Estimates, from a fitted model

It is known that Mg₀.₆₇Hf₀.₃₃Pd₁.₀₄Sn [F-43m, no. 216] has an ML-estimated unit-cell parameter a of 5.792 angstroms.
It is known that CeNi11Nb [I4/mmm] has an ML-estimated unit-cell parameter a of 6.86 angstroms.